Surrogate-model predictions

- C(110) [Fd3̄m]/Na₃OCl(110) [Pm3̄m] junction: ML-estimated r²SCAN+rVV10 interface separation energy 0.63 J/m²
- P4/mmm TaRu(111) on Pnma HfSi(001): ML-estimated r²SCAN+rVV10 interface separation energy 3.72 J/m²